Approximate values from a learned model

Q: What does ML-r2SCAN give for TiMgHf2P2 [P63/mmc, #194]?
A: The B0 is 121 GPa.

Q: What does ML-DD-RSH-CAM give for a Hg-on-O substitution (HgO) in CaO3 [P-421m, #113] (remark: further charges may be stable)?
A: The ε(-/0) − Ev is 4.5 eV.

Task: estimate the ML-r2SCAN+rVV10 result for Ta2C(0001) (anti-CdI2 structure) covered by Al(111) (remark: this method failed a lab check).
Answer: work of separation W_sep 4.1 J/m^2

Q: What does ML-r2SCAN give for Hf4Pa2GaC2SeO2 [Amm2, #38]?
A: The G-modulus is 97 GPa.